| formula | symmetry | method | electrical resistivity at 300 K [μΩ cm] |
|---|---|---|---|
| Y3Os intermetallic | Pnma | ML-r²SCAN | 141 |
| calcium lanthanum phosphide (CaLa5P6) | C2/m | ML-PBEsol + spin-orbit coupling | 69 |
| holmium copper germanide (HoCuGe) | P6_3mc | ML-r²SCAN | 33 |
| Tb2ScAl3 intermetallic | P6_3/mmc | ML-r²SCAN | 60 |
| Sc2VN3 | P-3m1 | ML-PBEsol | 66 |
| beryllium iron cobalt germanide (Be3Fe2CoGe3) | I4/mmm | ML-PBEsol | 27 |
| cadmium germanide (Cd5Ge4) | Cmce | ML-r²SCAN | 41 |
| Tb3HoAl12 intermetallic | C2/m | ML-r²SCAN | 17 |
| Ti3BeAl36Fe3 | Amm2 | ML-r²SCAN | 44 |
| NiSi4P3 | R3m | ML-PBEsol + spin-orbit coupling | 42 |
| YTi2 intermetallic | P6_3/mmc | ML-r²SCAN | 155 |
| Nb5Ir6 intermetallic | Cmmm | ML-r²SCAN | 37 |
| FePd2Cd intermetallic | P4/mmm | ML-r²SCAN | 6 |
| Fe3N3H2 | Cm | ML-r²SCAN | 88 |
| TiAl12Zn9Si2 | P-6 | ML-PBEsol | 19 |
| Ta2W2C3 | Pmc21 | ML-r²SCAN | 43 |